Estimated by a model fitted to DFT

Formula & Symmetry & System & Method & Result \\
\hline
sapphire (Al₂O₃) & - & pair made of Be replacing Al and Hf replacing Al & ML-DFT-HSE06 & Eb (positive = bound) for Be_Al⁻ + Hf_Al⁺ → (Be_Al–Hf_Al)⁰ 0.83 eV \\
Ge & - & pair made of Bi at a substitutional site and a Be interstitial & ML-estimated DFT-HSE06 & Eb (positive = bound) for Fermi level at the valence band maximum -0.33 eV \\
CaF2 & Fm-3m & Si on Ca's site next to Ti on Ca's site & ML-predicted DFT-HSE06 & Eb (positive = bound) for Fermi level at the conduction band minimum 0.9 eV \\
ferroelectric orthorhombic HfO₂ & - & pair made of As replacing Hf and a vanadium interstitial & ML-DFT-HSE06 & Eb (positive = bound) for As_Hf⁺ + vanadiumᵢ³⁺ → (As_Hf–vanadiumᵢ)⁴⁺ 0.29 eV \\